# A fitted model's guesses (not calculations)

A dilute Mn solute in W (Pm-3n) was studied in ML-DFT-r2SCAN, where its dissolution energy from the elemental solute equals 0.5 eV.